The ML-estimated longitudinal sound velocity of Mg2Si0.44Sn0.4125Ge0.1375Bi0.01 is roughly 6.1 km/s.